# Predictions of a model fitted to DFT for possibly hypothetical materials (not calculations)

According to ML-r2SCANh, bixbyite Ho$_{2}$O$_{3}$ has an electronic contribution to the dielectric constant of 3.6.
According to ML-r2SCAN+rVV10, the (0001) surface of TiS2 (P-3m1) has an ionization energy of 6.1 eV.
At the ML-r2SCAN meta-GGA level, the crystalline MoZrN$_{2}$/a-ZrO$_{2}$ interface, interfacial oxygen 2 nm⁻² (remark: a learned potential made the glass) shows an ideal work of separation with unrelaxed surfaces of 4.4 J/m².
At the ML-HSE06 hybrid DFT level, an indium antisite on the cadmium site (InCd) in Cd2 Cs1 In1 S4 (I$\bar{4}$2m) (remark: further charges may be stable) shows an E(0/1+) - E$_{VBM}$ of 2.5 eV.
At the ML-r2SCAN meta-GGA level, the Ba1 O12 Si4 Sr3 (1 0 1) surface (P4/mmm) shows an E$_{surf}$ of 0.9 J/m².
At the ML-r2SCAN+rVV10 with HSE06 band edges level, the PbSe(100)/LaOF(100) heterojunction, lattice match 2 shows a valence band offset E$_{v}$(PbSe) − E$_{v}$(LaOF) of 2.8 eV.
At the ML-r2SCANh level, Bi2 O5 Te1 (P2$_{1}$/c) (remark: without LO-TO splitting) shows a highest Γ-point phonon frequency of 726 1/cm.
According to ML-r2SCAN+rVV10, As16 Ca9 Cu3 Fe8 (P1) has an estimated bandgap energy of 0.0 eV.